Formula  Symmetry  Case  Functional  Ionization energy [eV]
Mn2PtCl6 (0001)  R-3  -  ML-r2SCAN+rVV10  6.64
La3AlO6 (110)  Cmc21  -  ML-r²SCAN  4.79
ordered Sn1.5Ge1.5N4 (001)  Cmm2  -  ML-r²SCAN  5.78
iron mercury thiocyanate (100)  I-4  -  ML-r²SCAN  5.62
K2VSe3 (100)  C2/m  -  ML-r²SCAN  3.96
ordered CdSe0.5S0.5 (110)  P-4m2  -  ML-r²SCAN  6.11
BaBi2O6  Fddd  (102) surface  ML-r²SCAN  6.66
LiGeAsO5  P21/c  (10-1) surface  ML-r2SCAN+rVV10  7.72
Rb2PdIn2O6 (131)  Cmcm  -  ML-r²SCAN  4.23
strontium fluorobromide (102)  P4/nmm  -  ML-r²SCAN  6.39
thallium indium diselenide (213)  I4/mcm  -  ML-r2SCAN+rVV10  5.21
Sr2(CN2)F2  P-3m1  (01-11) surface  ML-r²SCAN  4.78
SnSb4Se8 (311)  F-43m  -  ML-r2SCAN+rVV10  5.13
Fr4ZnAs2 (0001)  R-3m  -  ML-r2SCAN+rVV10  2.04
InFeF6  R-3  (10-11) surface  ML-r²SCAN  8.88
HgIn2Se3 (100)  C2/m  -  ML-r²SCAN  5.77